Values estimated by a neural network for real and hypothetical materials (not simulated directly)

Calculations on bismuth lithium vanadium oxide (Bi2LiVO7) (No. 2) with ML-r2SCAN meta-GGA yield an energy of formation of -1.73 eV per atom.
Calculations on the (0001) surface plane of yttrium zinc oxide (Y2Zn2O5) (No. 166) with ML-r2SCAN meta-GGA yield an adsorption energy of F by r2SCAN of 1.90 eV.
Calculations on Sc4Pu6Y3Rb9S24 (No. 25) with ML-r2SCAN+rVV10 yield an estimated band gap of 0.44 eV.
Calculations on a V_O center in Ag3Cu3K3P2C3O17 (No. 2) with ML-HSE06 hybrid DFT (remark: further charges may be stable) yield a transition level above valence band (+1/0) of 0.98 eV.